# ML estimates for real and hypothetical materials (not calculations)

Crystal & Space group & System & Method & Isotopically pure lattice thermal conductivity [W/(m K)] \\
\hline
Ca$_{2}$PN$_{3}$ & P-1 & 300 K & ML-r²SCAN & 4 \\
Cs$_{2}$Mn$_{3}$O$_{4}$ & Ibam & 300 K & ML-r²SCAN+rVV10 & 2.2 \\